Surrogate-model predictions

We ran ML-estimated r²SCAN+rVV10 on an orthorhombic HfSi$_{2}$(010)/tetragonal TiAl$_{3}$(112) stack and found that its interfacial work of separation is 3.61 J/m2.

When R3m Sb2TeSe2(0001) on P21 Te2O5(001) is calculated with ML-estimated r²SCAN+rVV10, the interfacial work of separation is 0.26 J/m2.

We ran ML-estimated r²SCAN+rVV10 on a cubic ZnGa$_{2}$O$_{4}$(100)/tetragonal Pb$_{2}$ZrTiO$_{6}$(110) [perovskite (100)] stack and found that its interfacial work of separation is 2.24 J/m2.

When a kagome CoSn(10$\bar{1}$0)/η′-Cu$_{6}$Sn$_{5}$(110) stack is calculated with ML-estimated r²SCAN+rVV10, the interfacial work of separation is 2.76 J/m2.